Within ML-HSE06, C8H6ClN3O (space group P-1) is found to have an electronic permittivity of 3.01.

Rb3SeO4F (space group I4/mcm) was studied in ML-r2SCAN, where its electronic permittivity equals 2.35.

ZnMoTeO6 (space group P-421m) was studied in ML-HSE06, where its electronic permittivity equals 4.32.

Zn6Cu12PbGe5S24 (space group C2) was studied in ML-r2SCAN and HSE06, where its electronic permittivity equals 7.32.

Y2Hf2O5S2 (space group I4/mmm) was studied in ML-r2SCAN, where its electronic permittivity equals 4.75.

alpha-aluminium arsenate was studied in ML-r2SCANh, where its electronic permittivity equals 2.52.

Within ML-HSE06, ordered In0.75Al0.25S (space group P63mc) is found to have an electronic permittivity of 6.09.

GaGeSiP (space group Pmn21) was studied in ML-r2SCAN, where its electronic permittivity equals 11.6.